Estimates for ideal, clean interfaces

{"compound": "hexagonal SrAg5(0001)/orthorhombic Ca3VN3(010) junction", "method": "estimated r²SCAN+rVV10", "remark": "this method failed a lab check: work of separation", "interface separation energy [J/m²]": 1}
{"compound": "cubic SmRh(110)/tetragonal PbClF(001) junction", "method": "estimated r²SCAN+rVV10", "remark": "this method failed a lab check: work of separation", "interface separation energy [J/m²]": 0.92}